Surrogate-model predictions for real and hypothetical materials (not simulated directly)

ML-r2SCAN run on HfW2/BP (001) Schottky junction finished: γ_int = 1.17 J/m²
ML-r2SCAN run on VIr on AlAs(110) finished: γ_int = 1.15 J/m²
ML-r2SCAN run on ZrNi on 4H-SiC(0001) finished: γ_int = 1.28 J/m²
ML-r2SCAN run on MoSi2/BeTe (001) Schottky junction finished: γ_int = 2.20 J/m²
ML-r2SCAN run on Sc3In/ZnSe (001) Schottky junction finished: γ_int = -1.53 J/m²
ML-r2SCAN run on VP4 on Si(001) finished: γ_int = 1.08 J/m²
ML-r2SCAN run on IrSn/O-terminated diamond (110) Schottky junction finished: γ_int = 1.71 J/m²
ML-r2SCAN run on VNi2Ga/AlGaAs2 (001) Schottky junction finished: γ_int = 0.79 J/m²
ML-r2SCAN run on ZrGa2/BeTe (110) Schottky junction finished: γ_int = 0.76 J/m²
ML-r2SCAN run on YAg/InGaAs2 (001) Schottky junction finished: γ_int = -1.52 J/m²
ML-r2SCAN run on Sc5Sn3/InGaAs2 (110) Schottky junction finished: γ_int = -0.85 J/m²
ML-r2SCAN run on RuZn3/BAs (001) Schottky junction finished: γ_int = 0.91 J/m²
ML-r2SCAN run on VPt3/GaAs (110) Schottky junction finished: γ_int = 0.57 J/m²
ML-r2SCAN run on Rh2Sn on InAlP2(001) finished: γ_int = 0.34 J/m²
ML-r2SCAN run on Zr3Si2/ZnO (0001) Schottky junction finished: γ_int = -3.40 J/m²
ML-r2SCAN run on HfMo2/AlGaAs2 (110) Schottky junction finished: γ_int = 0.61 J/m²